## Nb9O17 (P-1, No. 2)
ML-r2SCAN+U shifted to the HSE06 gap results
photon energy at which the direct absorption coefficient reaches 1 μm⁻¹: 0.85 eV

## IrAgMn2S2O14 (P-1, No. 2)
ML-r2SCAN+U shifted to the HSE06 gap results
α_direct at λ = 589 nm: 17.9 per μm

## Ca3ZnF8 (Pm-3m, No. 221), T = 300 K
ML-r²SCAN results
constant-volume volumetric heat capacity ρc_v: 2.84 MJ/(m³ K)

## AuSbAs (P2_13, No. 198)
ML-r²SCAN results
V/N: 22.8 Å3/atom